Machine-learning estimates, not calculations

ML-predicted HSE06 hybrid DFT run on HfO2 (space group Pca21), Be on Hf's site next to Zr on Hf's site (remark: shallow levels aren't counted) finished: transition level ε(2+/+) measured from the VBM = 0.39 eV